Output of a DFT surrogate for possibly hypothetical materials (not simulated directly).

| Compound | Symmetry | System | Method | Remark | Result |
|---|---|---|---|---|---|
| ZrN (100) deposited on YCuS2 (100) | - | - | ML-r2SCAN+rVV10 with HSE06 band edges | this method failed a lab check | n-SBH 0.40 eV |
| trigonal gallium(III) arsenate (GaAsO4) | P3_121, trigonal | Mg on the Ga site (Mg(Ga)), in the growth limit that most favours this defect | ML-r2SCAN with HSE06 band edges | further charges may be stable | formation energy with the Fermi level at midgap 1.58 eV |
| Pd2Ge/AlGaN2 (0001) interface | - | - | ML-r2SCAN meta-GGA | - | interfacial energy 1.79 J m-2 |
| In0.625Ga0.375P/Al0.625Ga0.375As0.8125Sb0.1875 on GaAs0.5Sb0.5(001) | - | - | ML-HSE06 with spin–orbit coupling | this method failed a lab check | conduction band offset of Al0.625Ga0.375As0.8125Sb0.1875 with respect to In0.625Ga0.375P 0.41 eV |